Compound, Symmetry, Functional, ω_max [1/cm]
HfTi2Pd4Sn4, I-42m, ML-r2SCAN, 247
triclinic Cu2FeNO6, P1, ML-r²SCAN+U, 1191
Cr3Ti5O16, Cm, ML-r²SCAN+U, 873
monoclinic Ca3Ag2S4, C2/m, ML-r²SCAN+rVV10, 330
tetragonal BaSb2O6, I4mm, ML-r2SCAN, 787
hexagonal SrPd5, P6/mmm, ML-r2SCAN, 246
Be2AlBTe3Se, P2/m, ML-r2SCAN, 724
Na4HgSb2, R-3m, ML-r²SCAN+rVV10, 238
Y2AlCr2, I-4m2, ML-r2SCAN, 278
cubic Ni13Te3, Fd-3m, ML-r2SCAN, 269
Ba3CaSe4, Cmmm, ML-r2SCAN, 199
cubic ThV2O7, Pa-3, ML-r2SCAN, 1034
double perovskite La2NiPtO6, -, ML-r²SCAN+U, 652
trigonal CuNi2O3, P-3m1, ML-r²SCAN+U, 568
MgCl2, Ibam, ML-r2SCAN, 410
orthorhombic LiCoPO4, Cmcm, ML-r²SCAN+U, 1159
orthorhombic RbCaCl3, Pnma, ML-r²SCAN+rVV10, 311
rhombohedral K2MnBiO6, R3, ML-r²SCAN+U, 715
tetragonal AgAlSiO4, I-4, ML-r2SCAN, 1074
trigonal Ag2ThF6, P321, ML-r2SCAN, 464
orthorhombic BiSeNbO6, Pnma, ML-r2SCAN, 915
tetragonal SnGe2Si, I-42d, ML-r2SCAN, 394
Ca3Rh2Ge3O12 garnet, -, ML-r2SCAN, 807
RbMnN2, Pmmn, ML-r2SCAN, 1008